# Approximate values from a learned model for known or invented materials

ML-r2SCAN+rVV10 gives Cs<sub>2</sub>CaHgP<sub>2</sub> (P-4m2, #115) an effective mass of a hole (m*<sub>h</sub>) of 1.02 mₑ. ML-DFT-r2SCAN gives WLa<sub>3</sub>Al<sub>2</sub> (P4/mmm, #123) a K<sub>0</sub> of 59 GPa. ML-DFT-r2SCAN predicts that BaZr(100) (Pnma, #62) has a work function of 2.16 eV. ML-r2SCAN+rVV10, without spin-orbit coupling, over all directions predicts that Ba<sub>4</sub>Ga<sub>2</sub>HgSb<sub>2</sub>S<sub>11</sub> (Pnma, #62) has an electron band mass of 0.94 mₑ. ML-DFT-r2SCAN predicts that Fe<sub>2</sub>Pt<sub>3</sub>Sn (Cmmm, #65) has a bare plasma frequency ω<sub>pl</sub> of 4.72 eV. ML-DFT-r2SCAN gives a neutral vacancy on the W sublattice (VW) in Sm<sub>2</sub>W<sub>2</sub>C<sub>3</sub> (C2/m, #12) (W-rich) a formation energy E<sub>f</sub> of 3.48 eV. ML-DFT-r2SCAN predicts that Mg<sub>3</sub>Al<sub>3</sub>P<sub>3</sub>C<sub>3</sub>N<sub>14</sub> (P1, #1) (absolute temperature 300 K) has an isotopically pure κ<sub>ph</sub> of 23.8 W/mK. ML-DFT-r2SCAN predicts that AgCuMgSiTe4 (Pc) has a total (electronic + ionic) dielectric constant of 10.1. ML-r2SCAN+U gives Ca2TiMgO6 (I4/mmm) an electron band mass of 1.30 mₑ. ML-DFT-r2SCAN predicts that a crystalline Ta<sub>3</sub>WN<sub>4</sub> gate on a-HfSiO<sub>4</sub> (remark: a learned potential made the glass) has an unrelaxed work of adhesion of 0.72 J/m2. ML-r2SCANh gives Na<sub>4</sub>Ac<sub>9</sub>B<sub>3</sub>Mo<sub>6</sub>Se<sub>26</sub> (Cmc2<sub>1</sub>, #36) a predicted band gap E<sub>g</sub> of 1.68 eV. ML-DFT-r2SCAN gives the interchange of one Mn atom and one Be atom in Be<sub>4</sub>MnO<sub>5</sub> (P4/ncc, #130) (charge: 0) a close anti-site pair energy of 1.53 eV. ML-DFT-r2SCAN gives a neutral vacancy on the Pt sublattice (VPt) in Hf<sub>2</sub>NiPtAlSb (R3m, #160) (Pt-rich) a formation energy E<sub>f</sub> of 4.66 eV. ML-DFT-HSE06 gives a vacancy on the O sublattice (VO) in Lu<sub>2</sub>SiO<sub>5</sub> (P-1, #2) (remark: further charges may be stable) a charge-state transition level (0/-) referenced to the VBM of 6.32 eV. ML-r2SCAN+rVV10 with HSE06 band edges gives Cmce Ba2PdF6(100) on I-42d ZnGeP2(100) a hole barrier from Ba<sub>2</sub>PdF<sub>6</sub> into ZnGeP<sub>2</sub> of -2.68 eV. ML-RPBE gives HfScB(111) (Cmcm, #63) a ΔE_N (RPBE) of -2.74 eV. ML-r2SCAN+rVV10 with HSE06 band edges predicts that Fm-3m CaF2(111) on P-3m1 Ge2Sb2Te5(0001) has a hole barrier from CaF<sub>2</sub> into Ge<sub>2</sub>Sb<sub>2</sub>Te<sub>5</sub> of -4.99 eV. ML-DFT-HSE06 gives CoVO<sub>3</sub> (Cmcm, #63) a predicted band gap E<sub>g</sub> of 3.05 eV. ML-r2SCAN+U predicts that BaV<sub>5</sub>Nb<sub>18</sub>O<sub>36</sub> (P3, #143) has a K<sub>0</sub> of 165 GPa. ML-r2SCAN+rVV10 with HSE06 band edges predicts that InSe(0001) (P-6m2) on ZnO(10-10), lattice match 4 has a hole barrier from InSe into ZnO of 0.88 eV. ML-DFT-r2SCAN gives a neutral F vacancy in CaIrF6 (P-1) (F-rich) a formation energy E<sub>f</sub> of 3.72 eV. ML-r2SCAN+rVV10 gives HfO<sub>2</sub>(010) (Pbca) deposited on InGaO<sub>3</sub>(0001) (remark: this method failed a lab check) an ideal work of separation (W<sub>sep</sub>) of 2.28 J/m2. ML-DFT-r2SCAN gives HfFe on amorphous SiO2 (remark: a learned potential made the glass; this method failed a lab check) an effective work function of the metal on the dielectric of 3.71 eV. ML-DFT-r2SCAN gives a-Fe<sub>67</sub>Co<sub>20</sub>Zn<sub>13</sub> (remark: a learned potential made the glass; the modulus is about 15% above a fully relaxed glass's) a modulus of elasticity in tension of 141 GPa. ML-DFT-r2SCAN predicts that Cs<sub>5</sub>Rb<sub>3</sub>Nb<sub>2</sub>NiO<sub>14</sub> (Cc, #9) (absolute temperature 300 K) has an isotopically pure κ<sub>ph</sub> of 0.45 W/mK. ML-DFT-r2SCAN gives BaPdTeO<sub>6</sub> (P-31c, #163) an electronic part of the relative permittivity (ε<sub>el</sub>) of 4.42. ML-DFT-r2SCAN predicts that Ba<sub>2</sub>PoF<sub>2</sub> (I4/mmm, #139) has an effective mass of a hole (m*<sub>h</sub>) of 0.70 mₑ. ML-r2SCAN+rVV10 predicts that amorphous Y38Al35Hf27 oxide (remark: a learned potential made the glass) has a formation energy per atom of -3.63 eV/atom. ML-DFT-r2SCAN gives MgInTiS<sub>4</sub>(113) (P-1, #2) (from the bulk band edges) an E<sub>vac</sub> − E<sub>VBM</sub> of 5.13 eV. ML-r2SCAN+rVV10 with HSE06 band edges predicts that Sb replacing Se (SbSe) in BaSe<sub>3</sub> (P-42<sub>1</sub>m, #113) (remark: further charges may be stable) has a charge-state transition level (0/-) referenced to the VBM of 0.94 eV. ML-DFT-r2SCAN predicts that LiTiV2S4 (P-3m1) has a shear modulus of elasticity of 55 GPa. ML-r2SCAN with HSE06 band edges gives Cu2Sb on AlGaN2(0001) (remark: this method failed a lab check) a φ<sub>Bn</sub> of 1.58 eV.